Neural-network predictions for materials that may not exist (not calculations).

MgS0.125Te0.875/CdSe0.25Te0.75 on CdTe(001); ML-HSE06 with spin–orbit coupling (remark: this method failed a lab check); valence band lineup (MgS0.125Te0.875 measured from CdSe0.25Te0.75) -0.51 eV
CdMo2O2(PO4)2 (P-1); ML-r2SCAN+U; hole eff. mass 2.05 m₀
I4/mmm Pt2Si(101) on P63mc CdBr2(0001) [4H polytype]; ML-r2SCAN+rVV10 with HSE06 band edges (remark: this method failed a lab check); n-type SBH 0.47 eV
Zn(0001)–MgF2(100) interface; ML-r2SCAN+rVV10 (remark: this method failed a lab check); work of separation (WoS) 0.24 J/m2